Estimates for ideal, clean interfaces

film of Mg(0001) on tetragonal ZrO2(101) | ML-r2SCAN+rVV10 (remark: this method failed a lab check: work of separation) | W_sep: 0.85 J m⁻²
film of Ti5Si3(10-10) on LiTa3O8(110) | ML-r2SCAN+rVV10 (remark: this method failed a lab check: work of separation) | W_sep: 2.62 J m⁻²
Im-3m Fe(110) on P63/mmc Mg(0001) | ML-r2SCAN+rVV10 | W_sep: 2.59 J m⁻²
F-43m BN(111)A on P63/mmc BaAgP(0001) | ML-r2SCAN+rVV10 | W_sep: 1.1 J m⁻²
Au(001) on WB(110) (α-MoB structure) | ML-r2SCAN+rVV10 (remark: this method has passed no lab check, and failed one on pairs that react) | W_sep: 2.55 J m⁻²
film of Ti2GaC(0001) on CeO2(110) | ML-r2SCAN+rVV10 (remark: this method failed a lab check: work of separation) | W_sep: 3.69 J m⁻²
film of NbGa3(101) on LiGa(110) | ML-r2SCAN+rVV10 | W_sep: 2.11 J m⁻²
film of ZnCl2(100) on 6H SiC(10-10) | ML-r2SCAN+rVV10 | W_sep: 1.46 J m⁻²
film of Ni2In3(01-11) on Pt2Si(112) | ML-r2SCAN+rVV10 | W_sep: 2.33 J m⁻²
film of LaCd(111) on Ba3V2O8(0001) | ML-r2SCAN+rVV10 (remark: this method failed a lab check: work of separation) | W_sep: 1.32 J m⁻²
P63/mmc Mo2GaC(0001) on I4/mcm V5Si3(101) | ML-r2SCAN+rVV10 | W_sep: 5.07 J m⁻²
Sb(0001) on BiOCl(001) (matlockite structure) | ML-r2SCAN+rVV10 (remark: this method failed a lab check: a work of adhesion's change between two substrates) | W_sep: 0.26 J m⁻²
film of Cs2S(001) on KHoS2(10-14) | ML-r2SCAN+rVV10 | W_sep: 0.43 J m⁻²
film of Co2B(110) on Y2C(0001) | ML-r2SCAN+rVV10 | W_sep: 3.56 J m⁻²
film of Ca4P2O(001) on CaCrO4(110) | ML-r2SCAN+rVV10 | W_sep: 0.73 J m⁻²
film of SrTiO3(100) on perovskite CaSnO3(010) | ML-r2SCAN+rVV10 | W_sep: 2.99 J m⁻²
film of Ag(111) on Pt2Ge(10-11) | ML-r2SCAN+rVV10 | W_sep: 2.37 J m⁻²
film of Nb2Se(001) on CaWO4(101) | ML-r2SCAN+rVV10 (remark: this method failed a lab check: work of separation) | W_sep: 0.64 J m⁻²
Pt(001) in contact with MnP-type NiSi(111) | ML-r2SCAN+rVV10 (remark: this method has passed no lab check, and failed one on pairs that react) | W_sep: 4.38 J m⁻²
film of CoGe2(201) on PaIr3(110) | ML-r2SCAN+rVV10 | W_sep: 4.15 J m⁻²
film of PtAl(100) on TiAl3(001) | ML-r2SCAN+rVV10 | W_sep: 3.06 J m⁻²
R-3c LaAlO3(01-12) on I-4 ZnGa2S4(100) | ML-r2SCAN+rVV10 | W_sep: 0.55 J m⁻²
film of BaNbO3(100) on HfW2(100) | ML-r2SCAN+rVV10 | W_sep: 2.91 J m⁻²
film of CuAu(110) on Ti4O5(101) | ML-r2SCAN+rVV10 | W_sep: 3.12 J m⁻²